TaN(10-10) (P-6m2)/cubic RuTe₂(110), fit 2 by ML-r2SCAN+rVV10 (remark: this method failed a lab check) => work of separation W_sep 0.77 J m-2
Ca₄Tb₆LuTe₁₅ [C2/m] by ML-r2SCAN+rVV10 (remark: 4f levels left out) => estimated bandgap 0.00 eV
NaDyF₄ [P1] by ML-DFT-r2SCAN => low-frequency dielectric constant 8.9
Ca₃GaN₃ [P2₁/c], v_Ga by ML-r2SCAN with HSE06 band edges (remark: further charges may be stable) => acceptor ionization energy (-/0) 1.37 eV
Na3Zr15Al9Hg2 [Pmm2], (110) surface by ML-DFT-r2SCAN => work function 3.45 eV
(10-1) Ba₂ScSbO₆ surface [P2₁/c], from the bulk band edges by ML-DFT-r2SCAN => VBM depth below vacuum 6.13 eV
(101) YThO₂N surface [Ibca] by an ML model of the study of adsorption in HSE06+D4 (starting from r2SCAN's structures) => adsorption energy E_ads of OH calculated using HSE06 with the D4 dispersion correction -0.18 eV
amorphous Ge60Al40 oxide by ML-r2SCAN with HSE06's shift (remark: a learned potential made the glass; this method failed a lab check) => estimated optical gap E_opt from Tauc extrapolation 4.49 eV
amorphous 45GeO₂-41SiO₂-14ZrO₂ (mol%) by ML-r2SCAN+rVV10 (remark: a learned potential made the glass) => density 3.24 g/cm3
Au(111)/PtSe₂ monolayer junction by ML-r2SCAN+rVV10 with HSE06 band edges (remark: this method failed a lab check) => n-SBH 0.80 eV
La₂SnGe₂ [P4/mbm] by ML-DFT-r2SCAN => Drude plasma energy ħΩ_p 3.23 eV
Mo₃Si–a-Al₂O₃ interface by ML-DFT-r2SCAN (remark: a learned potential made the glass) => unrelaxed work of adhesion 1.62 J m-2
FeHgSn₂ [P-3m1] by ML-DFT-r2SCAN => shear modulus 23.8 GPa
Co21In2Fe6 [Fm-3m], (110) surface by ML-DFT-r2SCAN => work function 4.51 eV
amorphous C55H25Si20 at 2.266 g/cm³ by ML-r2SCAN+rVV10 (remark: a learned potential made the glass) => Young's modulus of elasticity 168 GPa
(110) TaNb₈ surface [I4/mmm] by ML-DFT-r2SCAN => E_ads(H) from r2SCAN -1.05 eV